ML-r2SCAN predicts that a (110)-oriented surface of cubic Rh6NbAu (space group Fm-3m, #225) has an E_surf of 2.35 J m⁻².
ML-r2SCAN gives a (10-10)-oriented surface of hexagonal MoRu3N4 (space group P63/mmc, #194) an E_surf of 2.24 J m⁻².